Formula & Symmetry & Theory & Result \\
\hline
orthorhombic ZnSi$_3$C$_2$N$_2$ & Pmn2$_1$ & ML-r²SCAN & ε$_{elec}$ from r2SCAN 5.75 \\
monoclinic IrSr$_3$O$_5$ & C2/c & ML-r²SCAN & ε$_{elec}$ from r2SCAN 6.09 \\
Cu2Mg(PO4)2 & P1 & ML-HSE & high-frequency dielectric constant 3.02 \\
tetragonal ordered AgIn$_{0.5}$Ga$_{0.5}$Te$_2$ & I-4 & ML-r²SCAN and r²SCAN+rVV10 & high-frequency dielectric constant 9.9 \\
Ba2Gd2O2S3 & C2/m & ML-HSE & high-frequency dielectric constant 4.58 \\
triclinic RhCdMgHoO$_5$ & P1 & ML-HSE & high-frequency dielectric constant 4.70 \\
tetragonal GaLaO$_2$S & P4mm & ML-r²SCAN & high-frequency dielectric constant 4.95 \\
Ca4AsNSe & Cmcm & ML-HSE & high-frequency dielectric constant 6.34 \\